Values estimated by a neural network (not first-principles results)

Calculations on Pu2IrBr2 [R-3m] with ML-r2SCAN+rVV10 yield an αs (opaque sample) of 68 %.
With ML-r²SCAN, we obtain for Sc12Co6Sb [Im-3] an αs (opaque sample) of 45 %.
Calculations on TmAs [Fm-3m] with ML-r²SCAN yield an αs (opaque sample) of 62 %.
With ML-r²SCAN, we obtain for ZrSc13As8 [R3] an αs (opaque sample) of 54 %.
Calculations on MgSrSn3 [Cmcm] with ML-r²SCAN yield an αs (opaque sample) of 41 %.
Calculations on Ba10Mn3Sn2Se20 [Pnna] with ML-r2SCAN+rVV10 yield an αs (opaque sample) of 77 %.
With ML-r²SCAN, we obtain for YAgGa [P-6m2] an αs (opaque sample) of 43 %.
Calculations on Zr3SnSe [Cmcm] with ML-r²SCAN yield an αs (opaque sample) of 45 %.
With ML-r²SCAN, we obtain for VRu6Zn5 [Immm] an αs (opaque sample) of 36 %.
Calculations on Ba2MgAu3Al4 [P-4m2] with ML-r²SCAN yield an αs (opaque sample) of 37 %.
Calculations on Ge3Pd [Imm2] with ML-r²SCAN yield an αs (opaque sample) of 36 %.
Calculations on In5Sn2Bi5 [C2/m] with ML-r2SCAN+rVV10 yield an αs (opaque sample) of 18 %.